Predictions of a model fitted to DFT for possibly hypothetical materials

When C18H13BrO2Se (P2_1) is calculated with ML-r2SCAN + SOC, the r2SCAN gap with the coupling is 2.61 eV.